formula & space group & functional & result \\
\hline
Ca3Al8OsO16 & P1 & ML-DFT-r2SCAN & electronic contribution to the dielectric constant from r2SCAN 3.14 \\
Ac2CeSbTeH4 & P-1 & ML-DFT-r2SCAN & electron effective mass m* 0.84 m_0 \\